Surrogate-model predictions

crystal & theory & remark & W$_{sep}$ [J/m²] \\
\hline
Fm-3m Al(110) on Fd-3m HfW2(100) & estimated r2SCAN+rVV10 & - & 4.7 \\
tantalum disilicide (10-10) (P6$_4$22)/yttrium dihydride (111) (Fm-3m) stack & estimated r2SCAN+rVV10 & - & 2.1 \\
tantalum(110) (Im-3m)/copper diselenide (001) (Pnnm) stack & estimated r2SCAN+rVV10 & - & 3.9 \\
BaAgSb(10-10) (P6$_3$/mmc)/cadmium telluride (110) (F-43m) stack & estimated r2SCAN+rVV10 & - & 0.7 \\
tantalum disilicide (10-10) (P6$_4$22)/InGaP$_2$(112) (P-4m2) [zincblende (110)] stack & estimated r2SCAN+rVV10 & this method failed a lab check: work of separation & 2 \\
CuAu$_3$(100) (Pm-3m)/Pd$_{20}$Te$_7$(01-12) (R-3) stack & estimated r2SCAN+rVV10 & - & 2.4 \\
Pm-3m HoTl(111) on Fm-3m ScSe(100) & estimated r2SCAN+rVV10 & - & 1.2 \\
iron(110) (Im-3m)/Pd$_3$S(111) (Cmcm) stack & estimated r2SCAN+rVV10 & - & 3.3 \\